Estimates, from a fitted model

Columns: ML-estimated longitudinal sound velocity [km/s]; ML-estimated thermal conductivity [W/(cm K)]; ML-estimated enthalpy of formation [eV/atom]; ML-estimated characteristic Debye temperature [K]; ML-estimated bulk modulus K [GPa]
Fe3P0.66S0.34, 5.8 0.0351 -0.30 380 155
Cu2Ga0.25Ge0.75Se3, 3.88 0.0170 -0.33 250 57
TlH3N2O6, 2.94 0.0092 -0.52 200 17.3